Output of a DFT surrogate for known or invented materials:

SnGe2Si (P-3, no. 147), (21-30) slab; ML-BEEF-vdW, on RPBE's structures; adsorption energy of O by BEEF-vdW -0.6 eV
Ti2GaNb3 (Amm2, no. 38), (113) slab; ML-r²SCAN; adsorption energy of CO by r2SCAN -3.3 eV
RhGa (P6/mmm, no. 191), (0001) slab; ML-RPBE; adsorption energy of OH by RPBE 0.0 eV
HfZrPRh2Se (Cmcm, no. 63), (001) slab; an ML model of the study of adsorption in HSE06 (starting from r2SCAN+rVV10's structures); adsorption energy of S by HSE06 -1.8 eV
Sc6PdSb2 (P-62m, no. 189), (11-20) slab; an ML model of the study of adsorption in HSE06 (starting from r2SCAN's structures); adsorption energy of OH by HSE06 -3.0 eV
Ni3RuSb3 (Cc, no. 9), (110) slab; ML-RPBE; adsorption energy of S by RPBE -0.8 eV
LiCu2Zn2Al7 (P4/mmm, no. 123), (103) slab; ML-RPBE; adsorption energy of O by RPBE -1.7 eV
Ca3RuCu2 (P-1, no. 2), (110) slab; an ML model of the study of adsorption in HSE06+D4 (starting from r2SCAN's structures); adsorption energy of H by HSE06+D4 -0.8 eV